Estimates for ideal, clean interfaces

| crystal | method | remark | work of separation [J/m²] |
|---|---|---|---|
| P2$_{1}$/c MoO$_{2}$(100) with a Pnnm CuSe$_{2}$(010) overlayer | ML-estimated r²SCAN+rVV10 | - | 1.06 |
| R$\bar{3}$m SmSI(0001) with a Pm$\bar{3}$m Ba$_{3}$SnO(100) overlayer | ML-estimated r²SCAN+rVV10 | this method failed a lab check: work of separation | 0.87 |
| P$\bar{3}$m1 MgAl$_{2}$C$_{2}$(0001) with a P6$_{3}$mc KSnAs(10$\bar{1}$0) overlayer | ML-estimated r²SCAN+rVV10 | - | 0.59 |
| P21/c Pd7Se2(001) on Pm-3m ScPd3(100) | ML-estimated r²SCAN+rVV10 | - | 3.42 |
| I4$_{1}$/amd BaCu$_{2}$O$_{2}$(001) with a Fm$\bar{3}$m Co$_{2}$MnSi(111) overlayer | ML-estimated r²SCAN+rVV10 | this method failed a lab check: work of separation | 1.9 |
| P6/mmm SrPd5(0001) on Pm-3m NdCd(110) | ML-estimated r²SCAN+rVV10 | - | 3.6 |
| Pm$\bar{3}$m TiRe(110) with a Pm$\bar{3}$m VRh$_{3}$(110) overlayer | ML-estimated r²SCAN+rVV10 | - | 5.06 |
| Fm-3m LaH2(111) on F-43m AlAs(111)B | ML-estimated r²SCAN+rVV10 | this method failed a lab check: work of separation | 1.96 |
| Cmcm TiSi2(010) on R-3m RbNdO2(10-14) | ML-estimated r²SCAN+rVV10 | this method failed a lab check: work of separation | 1.08 |
| Fm$\bar{3}$m MgS(100) with a Cmcm ZrSi$_{2}$(010) overlayer | ML-estimated r²SCAN+rVV10 | this method failed a lab check: work of separation | 1.73 |
| Ccce AuSn4(001) on P63/mmc Hf2S(0001) | ML-estimated r²SCAN+rVV10 | - | 2.99 |
| R$\bar{3}$m Ba$_{2}$PCl(10$\bar{1}$4) with an I4$_{1}$/amd WB(001) overlayer | ML-estimated r²SCAN+rVV10 | this method failed a lab check: work of separation | 1.41 |
| Sb(0001) on tugarinovite-structured MoO$_{2}$(100) | ML-estimated r²SCAN+rVV10 | this method has passed no lab check, and failed one on pairs that react | 0.52 |
| Pm$\bar{3}$m YbIn(100) with a P6$_{3}$/mmc AlTi$_{4}$N$_{3}$(0001) overlayer | ML-estimated r²SCAN+rVV10 | - | 3.37 |
| Cmcm Nb$_{2}$B$_{3}$(010) with a Fm$\bar{3}$m PtIn$_{2}$(110) overlayer | ML-estimated r²SCAN+rVV10 | - | 2.88 |
| I41/amd Mo2N(001) on C2/m TiO(201) | ML-estimated r²SCAN+rVV10 | - | 2.94 |